Within ML-RPBE, the (001) surface of Y2Ni3AuGa4 (space group P-4m2) is found to have an adsorption energy of OH calculated with the RPBE functional of -1.40 eV.
The (331) surface of Nb2Co21C6 (space group Fm-3m) was studied in an ML model of the study of adsorption in HSE06 (starting from r2SCAN's structures), where its oxygen adsorption energy calculated with the HSE06 hybrid functional equals -1.15 eV.
A (221) slab of InEr2Te (space group Cmcm) was studied in an ML model of the study of adsorption in HSE06+D4 (starting from r2SCAN's structures), where its energy of adsorption of CO from the D4-corrected HSE06 hybrid functional equals -1.62 eV.
Within ML-r²SCAN, a (100) slab of NiClS (space group P213) is found to have an energy of hydrogen adsorption with the regularized-restored SCAN (r²SCAN) functional of -0.13 eV.
A (010) slab of Y5Te8 (space group C2/m) was studied in ML-RPBE, where its adsorption energy of NH2 calculated with the RPBE functional equals -0.15 eV.
Within ML-RPBE, a (110) slab of GeTcO4 (space group P-421m) is found to have an adsorption energy of CO calculated with the RPBE functional of -0.90 eV.
A (0001) slab of SnPt2S3 (space group P-3m1) was studied in ML-RPBE, where its adsorption energy of OH calculated with the RPBE functional equals 0.48 eV.
Within ML-r²SCAN, a (001) slab of Hf6HoGeO9 (space group I41/amd) is found to have an energy of hydrogen adsorption with the regularized-restored SCAN (r²SCAN) functional of -0.65 eV.
Within ML-r²SCAN, the (111) surface of NbAl3 (space group Pm-3m) is found to have an energy of oxygen adsorption with the regularized-restored SCAN (r²SCAN) functional of -1.43 eV.
A (121) slab of In2Zn2Ti3 (space group Immm) was studied in ML-RPBE, where its RPBE-calculated nitrogen adsorption energy ΔE_N* equals -2.00 eV.
A (102) slab of Al2CuNaSi (space group I4/mmm) was studied in ML-r²SCAN, where its energy of hydrogen adsorption with the regularized-restored SCAN (r²SCAN) functional equals -0.45 eV.
A (013) slab of W3Mo4Co3Nb (space group Imm2) was studied in ML-r²SCAN, where its energy of hydrogen adsorption with the regularized-restored SCAN (r²SCAN) functional equals -1.00 eV.
A (001) slab of Ir4TiSc3 (space group P4/mmm) was studied in ML-RPBE, where its RPBE-calculated hydrogen adsorption energy ΔE_H* equals -0.62 eV.
Within ML-RPBE, a (100) slab of Mn11Ge8 (space group Pnma) is found to have a RPBE-calculated sulfur adsorption energy ΔE_S* of -1.77 eV.
Within ML-r²SCAN, the (0001) surface of La2Zn (space group P-3m1) is found to have a r2SCAN-calculated adsorption energy E_ads for CO of -2.26 eV.
A (001) slab of Ta12Au7 (space group I4/mmm) was studied in ML-BEEF-vdW, on RPBE's structures, where its H adsorption energy (BEEF-vdW) equals 0.04 eV.
The (110) surface of Ca5SrO6 (space group C2/m) was studied in an ML model of the study of adsorption in HSE06+D4 (starting from r2SCAN's structures), where its F* adsorption energy ΔE_ads (hybrid DFT, HSE06+D4) equals 0.03 eV.
A (11-21) slab of VSi2 (vanadium disilicide) (space group P6422) was studied in ML-RPBE, where its RPBE-calculated nitrogen adsorption energy ΔE_N* equals -0.84 eV.
Within ML-RPBE, a (0001) slab of Au3Pb2CuCd4Zn2 (space group P-31m) is found to have a RPBE-calculated nitrogen adsorption energy ΔE_N* of 2.03 eV.
A (100) slab of Bi3Hf2C4 (space group C2/m) was studied in an ML model of the study of adsorption in HSE06 (starting from r2SCAN's structures), where its oxygen adsorption energy calculated with the HSE06 hybrid functional equals 0.99 eV.
A (10-12) slab of GeSiTe3 (space group P-31m) was studied in ML-RPBE, where its RPBE-calculated sulfur adsorption energy ΔE_S* equals 0.23 eV.
Within ML-BEEF-vdW, on RPBE's structures, a (110) slab of Ti2C (dititanium carbide) (space group Fd-3m) is found to have a C adsorption energy (BEEF-vdW) of 0.38 eV.
The (10-13) surface of Hf2VB6 (space group P6/mmm) was studied in ML-r²SCAN, where its energy of hydrogen adsorption with the regularized-restored SCAN (r²SCAN) functional equals -1.00 eV.
The (100) surface of BeSnP2 (space group I-42d) was studied in ML-r²SCAN, where its energy of fluorine adsorption with the regularized-restored SCAN (r²SCAN) functional equals -1.44 eV.
Within an ML model of the study of adsorption in HSE06+D4 (starting from r2SCAN's structures), a (001) slab of N2Co5 (space group C2/m) is found to have a H* adsorption energy ΔE_ads (hybrid DFT, HSE06+D4) of -0.66 eV.
A (110) slab of Rh2Zn6Ni7 (space group Fd-3m) was studied in ML-BEEF-vdW, on RPBE's structures, where its H adsorption energy (BEEF-vdW) equals -0.55 eV.
Within ML-RPBE, a (102) slab of Ga2CdSiAs4 (space group I-42m) is found to have a RPBE-calculated nitrogen adsorption energy ΔE_N* of 0.95 eV.
Within an ML model of the study of adsorption in HSE06+D4 (starting from r2SCAN's structures), a (101) slab of Sn5Cu6Zn5Li4S20 (space group I-42m) is found to have an energy of adsorption of CH3 from the D4-corrected HSE06 hybrid functional of 0.36 eV.
A (11-20) slab of ordered ZnS0.5Se0.5 (space group R3m) was studied in an ML model of the study of adsorption in HSE06 (starting from r2SCAN+rVV10's structures), where its E_ads of CO (HSE06) equals -0.26 eV.
A (0001) slab of Ir3PtN2 (space group P6/mmm) was studied in an ML model of the study of adsorption in HSE06+D4 (starting from r2SCAN's structures), where its S* adsorption energy ΔE_ads (hybrid DFT, HSE06+D4) equals -1.98 eV.
Within ML-RPBE, a (010) slab of TaHfB2 (space group Amm2) is found to have a RPBE-calculated chlorine adsorption energy ΔE_Cl* of -2.57 eV.
A (100) slab of La3SiBiSe3 (space group P4/mmm) was studied in ML-RPBE, where its RPBE-calculated sulfur adsorption energy ΔE_S* equals -1.33 eV.